Surrogate-model predictions

With ML-estimated HSE06, we obtain for interstitial Li paired with one Li atom in place of a host Zr atom at nearest-neighbour distance in monoclinic ZrO2 (remark: shallow levels aren't counted) a +1/0 level, VBM-referenced of 0.81 eV.

With estimated HSE06, we obtain for an interstitial Li atom paired with Zr occupying one Cd site at nearest-neighbour distance in zinc-blende CdTe (remark: shallow levels aren't counted) a E(+3/+1) − E_VBM of 1.05 eV.

With estimated HSE06, we obtain for the nearest-neighbour pair of the B-on-Si substitution and one N atom in an interstitial position in 4H-SiC (remark: shallow levels aren't counted) a (-1/-2) level measured from the valence band maximum of 2.83 eV.

Calculations on the first-neighbour pair formed by Sc at a site normally held by W and In substituting for W in 2H-WSe2 with ML-predicted HSE06 (remark: shallow levels aren't counted) yield a transition level above valence band (-3/-4) of 1.42 eV.